Estimated by a model fitted to DFT

monoclinic HfO2 (P21/c), Be on Hf's site next to interstitial Fe
functional: ML-estimated HSE06
binding energy (positive if they attract) (Be_Hf(0) + Fe_i(+3) → Be_Hf–Fe_i(+3)): 2.24 eV

corundum (Al2O3), complex of chlorine at an oxygen site and a Ge_Al substitution
functional: surrogate HSE06
E_B (neutral): 3.87 eV

4H-SiC, mobile interstitial P with charge +1
functional: estimated r2SCAN
migration barrier: 1.76 eV